Machine-learning estimates, not calculations

Ba on Ce's site next to Cd on Ce's site in ceria (CeO2) (Fm-3m) was studied in ML-hybrid DFT (HSE06) (remark: shallow levels aren't counted), where its (+1/0) level's depth below the conduction band minimum equals 3.05 eV.
The C_O-V_Si associate in low quartz (SiO2) was studied in ML-estimated hybrid DFT (HSE06) (remark: shallow levels aren't counted), where its (-1/-2) level's depth below the conduction band minimum equals 2.36 eV.
The Mg_Ga-Ta_Ga associate in hexagonal GaN was studied in ML-predicted hybrid DFT (HSE06) (remark: shallow levels aren't counted), where its (+1/0) level's depth below the conduction band minimum equals 0.25 eV.
Within ML-predicted hybrid DFT (HSE06), the H_i-Hf_i associate in HfO2 (#29) (remark: shallow levels aren't counted) is found to have a (+3/+2) level's depth below the conduction band minimum of 2.33 eV.
Within estimated hybrid DFT (HSE06), As on Zr's site next to C on Zr's site in HfZrO4 (Pc) (an ordered alloy) (remark: shallow levels aren't counted) is found to have a (-1/-3) level's depth below the conduction band minimum of 1.22 eV.
Cl on C's site next to N on Si's site in 4H-SiC (P63mc) was studied in surrogate hybrid DFT (HSE06) (remark: shallow levels aren't counted), where its (+1/0) level's depth below the conduction band minimum equals 0.57 eV.